Surrogate-model predictions

## BN [F-43m], substitutional C on the N site as a nearest neighbour of one Cd atom in place of a host B atom
ML-estimated HSE06 results
binding energy (positive if they attract) (C_N(-1) + Cd_B(0) → C_N–Cd_B(-1)): 0.59 eV

## germanium, interstitial C atom immediately neighbouring a single H interstitial
ML-HSE06 results
energy gain upon C_i(-1) + H_i(+1) → C_i–H_i(0): 2.3 eV

## rutile GeO2, single N atom replacing O directly beside the Be_i defect
estimated HSE06 results
energy gain upon N_O(-1) + Be_i(+2) → N_O–Be_i(+1): 1.86 eV

## hexagonal La2O3 [P-3m1], Mg on La's site next to a vacancy of La
estimated HSE06 results
charge-neutral pair binding energy: -0.21 eV

## litharge-type SnO, one Li atom in place of a host Sn atom directly beside Al occupying one Sn site
ML-estimated HSE06 results
Fermi-level-dependent binding energy at mid-gap: 0.29 eV

## baddeleyite-type HfO2, C_O-Fe_i pair
ML-HSE06 results
remark: shallow levels aren't counted
distance of the 0/-1 level below the conduction band: 2.12 eV

## tetragonal ZrO2, mobile interstitial Ti, q = +2
ML-estimated HSE06 results
long-range migration barrier: 1.91 eV

## hafnon, HfSiO4, Zr replacing a Hf atom beside a Cl_O substitution
ML-HSE06 results
stabilization energy of the pair in Cl_O(-1) + Zr_Hf(0) → Cl_O–Zr_Hf(-1): 0.41 eV

## zinc-blende GaP, N_int^-1
ML-predicted HSE06 results
long-range migration barrier: 1.57 eV

## wurtzite GaN, one C atom in place of a host Ga atom and substitutional Hf on the Ga site side by side
ML-HSE06 results
fixed-charge binding energy for C_Ga(+1) + Hf_Ga(+1) → C_Ga–Hf_Ga(+2): 0.04 eV

## bixbyite In2O3, complex of selenium in place of one oxygen atom and a Si_In substitution
surrogate HSE06 results
binding energy of the +3 complex: 0.46 eV

## β-Si3N4, B_Si-V_Si pair
ML-estimated HSE06 results
pair binding energy at total charge -2: 0.19 eV